# A fitted model's guesses for known or invented materials (not calculations)

Q: What does ML-r2SCAN give for hexagonal Br3 Ta5 [P63/mcm]?
A: The imaginary part of the interband dielectric function at 5 eV is 7.74.

Task: estimate the ML-r2SCAN result for tetragonal Au1 Ru2 Sn2 [I4/mmm].
Answer: imaginary part of the interband dielectric function at 5 eV 11.2